Machine-learning estimates, not calculations

Crystal, Theory, Remark, Result
Os(0001)/HfSi(111) (FeB type) interface, estimated r²SCAN+rVV10, "this method has passed no lab check, and failed one on pairs that react", ideal work of separation (W_sep) 4.2 J/m2
tetragonal Ta3B2(100) with a cubic LaPb3(110) overlayer, estimated r²SCAN+rVV10, -, separation work 2.3 J/m2
cubic TaN(100) with a rock-salt NdTe(100) overlayer, estimated r²SCAN+rVV10, -, separation work 1.4 J/m2
scheelite-type CaZnF4(001) with a tetragonal YB4(001) overlayer, estimated r²SCAN+rVV10, this method failed a lab check: work of separation, separation work 2 J/m2
Pnma ZrGe(010) on Fm-3m Rh2P(111), estimated r²SCAN+rVV10, -, separation work 3.1 J/m2
P63/mmc Ta2GaC(0001) on P-1 Mg2V2O7(001), estimated r²SCAN+rVV10, this method failed a lab check: work of separation, separation work 2.1 J/m2
cubic HoTe(100) with a tetragonal Mo5Ge3(100) overlayer, estimated r²SCAN+rVV10, -, separation work 1.8 J/m2
orthorhombic W2C(101) with a hexagonal Nb3Se4(11-20) overlayer, estimated r²SCAN+rVV10, -, separation work 2.5 J/m2
hexagonal CdS(11-20) with a trigonal Ni2In3(01-11) overlayer, estimated r²SCAN+rVV10, this method failed a lab check: work of separation, separation work 0.9 J/m2
rhombohedral SrZrN2(10-14) with a β-W(110) overlayer, estimated r²SCAN+rVV10, this method failed a lab check: work of separation, separation work 2.6 J/m2
Cmc21 MoP2(010) on Im-3m Na(110), estimated r²SCAN+rVV10, -, separation work 1.4 J/m2
hexagonal Sr(0001) with a rhombohedral B13C2(0001) overlayer, estimated r²SCAN+rVV10, -, separation work 2.4 J/m2